Sc₈Co₃Si₁₂Ir₁₆Pt in P4̄m2 / ML-r²SCAN / square root of the mean-square Fermi velocity 3.18 ×10⁵ m/s
Os(0001) on LaInO3(010) (orthorhombic perovskite structure) / ML-r2SCAN+rVV10 (remark: this method failed a lab check) / wetting angle θ 110 deg
Rh₂Au in I4/mmm / ML-r²SCAN / second-order elastic constant C13 175 GPa
Pd₃Ni₄As in Pm3̄m / ML-r²SCAN / mean ε2 over 800–2500 nm (interband only, no Drude term) 55.3
NaSr₂Ni₂Ir₄Ge₂Si₂As₂ in I4/mmm / ML-r²SCAN / Young's modulus of elasticity 126 GPa
Ag₇Ge₄Se₇F₉ in Pc / ML-r2SCAN+rVV10 shifted to the HSE06 gap / α at 589 nm (direct transitions only) 0.1 per μm
NbCoRuIn in F4̄3m / ML-r²SCAN / absorption cross section per unit volume of a small sphere in water from 400 to 700 nm 7.02 μm²/μm³
Mg₄Ga₃Ni₄Ge₄F₉ in Cmcm / ML-r²SCAN / S-wave velocity V_S 2.69 km s⁻¹
Ca₂BeZrS₅ in Cmc2₁ / ML-r2SCAN+SOC / valence-band spin splitting 0.04 meV
Cu9Ge2O6(B2O5)2(BO3)2 in P-1 / ML-r²SCAN / S-wave velocity V_S 2.90 km s⁻¹
Zr6MnNi2 in P-62m / ML-r²SCAN / asymptotic Curie temperature 357 K
BiCl₃ in P6₃/m / ML-r2SCAN shifted to the HSE06 gap / zero-frequency electronic refractive index 2.17
CuSnO2 in R-3m / ML-r²SCAN / IR intensity of the most intense mode 1105 km/mol
Ni₂RhCu₆ in P6̄m2 / ML-r²SCAN / bulk modulus B 185 GPa
Sr2ZnBiP in P21/m, Si on P's site / ML-HSE (remark: further charges may be stable) / (0/−1) defect level below the bottom of the conduction band 0.61 eV
MnAu2Sn3 in R3m / ML-r²SCAN / interband contribution to ε_2 at 1.5 eV 32.4